Properties predicted by machine learning for real and hypothetical materials (not simulated directly):

Formula, Symmetry, System, Method, Remark, Result
Mg2CdTeSe2, Pnma, -, ML-r²SCAN+rVV10, -, mean linear thermal expansion at 300 K 5 ppm/K
Ga2Tc8P12Pt2Rh, "Ima2, #46", -, ML-DFT (r2SCAN), -, bulk modulus 202 GPa
(010) MgZr3 surface, "Cmcm, #63", -, ML-DFT (r2SCAN), -, adsorption energy of O by r2SCAN -3.2 eV
Ta2Ti2V3P3O24, R3c, -, ML-hybrid DFT (HSE06), -, electronic permittivity 3.8
Cu(001)–Ga2O3(11−20) (corundum structure) interface, -, -, ML-r²SCAN+rVV10, this method failed a lab check, work of separation 1.4 J/m²
Fr4VGa2RhO10, "P21/c, #14", T/K = 300, ML-r²SCAN+U, -, isotopically pure lattice thermal conductivity 0.8 W/(m K)
Cu2GeTe3, Cc, N on Te's site, ML-hybrid DFT (HSE06), further charges may be stable, transition level above valence band (0/-1) 0.0 eV
AlNb4V3O16, Pmm2, -, ML-r²SCAN+U, -, hole mass 9 m_e